Crystal, Space group, Theory, Absorption of a small sphere in water (400 to 700 nm) [μm²/μm³]
Au3Mg2Al2, C2/m, ML-r2SCAN, 15.4
CPtAl11, C2/m, ML-r2SCAN, 7.63